# Values estimated by a neural network for possibly hypothetical materials (not calculations)

According to an ML model of a dielectric-dependent hybrid with spin–orbit coupling, the interface of SrZrxTi1−xO3 (x = 0.25) with SrGeO3, coherently strained to (001)-oriented KTa0.5Nb0.5O3 (remark: this method failed a lab check) has an Ec(SrGeO3) - Ec(SrZr0.25Ti0.75O3) of -1.47 eV.